# A fitted model's guesses for possibly hypothetical materials (not calculations)

NaPd2F6 (P2/m) / ML-r2SCAN shifted to the HSE06 gap / double refraction at long wavelengths: 0.49